Approximate values from a learned model for real and hypothetical materials (not simulated directly):

Calculations on Y2Cu8Si3O20 (space group P1) with ML-DFT-HSE06 yield a maximum local moment m_max of 0.76 Bohr magnetons.